Estimated by a model fitted to DFT

ML-estimated r2SCAN+rVV10 gives the tetragonal Ir3Si(001)/cubic Nb3Sn(100) interface a work of separation (WoS) of 5.35 J/m².
ML-estimated r2SCAN+rVV10 predicts that the hexagonal BeO(0001)A/rhombohedral KLaTe2(0001) interface has a work of separation (WoS) of 0.47 J/m².
ML-estimated r2SCAN+rVV10 gives the cubic AlP(110)/α-Li3N(10-10) interface a work of separation (WoS) of 1.57 J/m².
ML-estimated r2SCAN+rVV10 predicts that the D03 Fe3Al(110)/cubic Mg2Sn(110) interface (remark: this method failed a lab check: work of separation) has a work of separation (WoS) of 1.89 J/m².
ML-estimated r2SCAN+rVV10 predicts that the CsCl-type NdCd(111)/rhombohedral Al2O3(0001) interface (remark: this method failed a lab check: work of separation) has a work of separation (WoS) of 2.18 J/m².
ML-estimated r2SCAN+rVV10 gives the hexagonal LaCu2(0001)/cubic Ir(111) interface a work of separation (WoS) of 3.87 J/m².
ML-estimated r2SCAN+rVV10 gives Im-3m Nb(110) on Fm-3m PtIn2(111) a work of separation (WoS) of 2.53 J/m².
ML-estimated r2SCAN+rVV10 predicts that P63/mmc Zr2InN(0001) on P63/mmc Be(0001) has a work of separation (WoS) of 3.89 J/m².